Estimated by a model fitted to DFT

1. HfO2 [Pca21], Ta atom occupying a Hf site paired with a Be_i interstitial: surrogate HSE06 (remark: shallow levels aren't counted) location of ε(+3/+1) above the valence band edge 4.07 eV
2. 3C-SiC, Co interstitial in the +3 charge state: ML-estimated r2SCAN kinetic barrier to long-range diffusion 3.58 eV